Estimated by a model fitted to DFT

| compound | space group | system | theory | remark | result |
|---|---|---|---|---|---|
| anatase TiO2 | - | In on Ti's site next to Li on Ti's site | ML-predicted HSE06 | shallow levels aren't counted | E(0/-1) − E_VBM 1.22 eV |
| Al2O3 | C2/m | Nb atom at an interstitial site in charge state +5, θ-phase | surrogate r2SCAN | - | migration energy 2.03 eV |
| monoclinic HfO2 | - | interstitial C next to interstitial H | ML-estimated HSE06 | - | energy released by the reaction C_i(+4) + H_i(+1) → C_i–H_i(+5) -0.8 eV |
| Rh | - | As_Rh bound to a nearest-neighbour Rh vacancy, fcc | ML-estimated r2SCAN | - | long-range migration barrier 1.41 eV |
| α-quartz GeO2 | P3121 | V_Ge-Ni_i complex | ML-HSE06 | - | binding energy for v_Ge(-3) + Ni_i(0) → v_Ge–Ni_i(-3) 3.32 eV |
| zircon, ZrSiO4 | - | nearest-neighbour pair of substitutional W on the Zr site and substitutional Mo on the Zr site | ML-predicted HSE06 | - | binding energy of the pair in charge state +2 -0.08 eV |
| BeO | - | Ge(i)(+4), wurtzite | estimated HSE06 | - | activation energy for migration 2.65 eV |
| alpha-quartz SiO2 | P3221 | N interstitial and a single C atom replacing Si on neighbouring sites | ML-estimated HSE06 | shallow levels aren't counted | thermodynamic charge transition level (0/-1) from the valence band 4 eV |
| 2H-AlN | - | nearest-neighbour pair of the Si-on-Al substitution and Co at an interstitial site | ML-estimated HSE06 | - | binding energy (positive if they attract) (Si_Al(+1) + Co_i(-1) → Si_Al–Co_i(0)) 1.08 eV |
| monoclinic ZrO2 | - | mobile interstitial Hf [+3] | surrogate r2SCAN | - | migration energy 2.37 eV |
| cubic diamond (C) | - | substitutional S on the C site and the Hf_C substitutional defect side by side | estimated HSE06 | - | binding energy when E_F lies at mid-gap 0.23 eV |
| LaAlO3 | - | interstitially diffusing Be in charge state +2, rhombohedral | ML-r2SCAN | - | diffusion barrier 1.31 eV |
| GaN | - | O in interstitial configuration [+2], wurtzite | ML-predicted r2SCAN | - | activation energy for migration 1.93 eV |
| rock-salt MgO | - | O atom at an interstitial site beside substitutional Ni on the Mg sublattice | ML-HSE06 | - | association energy for Ni_Mg(0) + O_i(0) → Ni_Mg–O_i(0) 0.29 eV |
| HfZrO4 | Pc | complex of Al at a Zr site and Cu substituting for Zr, an ordered alloy | ML-HSE06 | shallow levels aren't counted | thermodynamic charge transition level (-1/-2) from the valence band 1.59 eV |
| zinc-blende GaAs | - | Si on Ga's site next to interstitial Co | ML-predicted HSE06 | - | binding energy at E_F = mid-gap -0.37 eV |